The (001) surface plane of orthorhombic Br1 F3 O1 (P2_12_12_1, #19) (from the bulk band edges) was studied in ML-r2SCAN+rVV10, where its ionization potential equals 9.02 eV.
Within ML-r2SCAN with HSE06 band edges, Zr_Sc in monoclinic Ca2 O6 Sb1 Sc1 (P2_1/c, #14) (defect formation energy minimized over growth conditions) (remark: further charges may be stable) is found to have a midgap formation energy of -0.35 eV.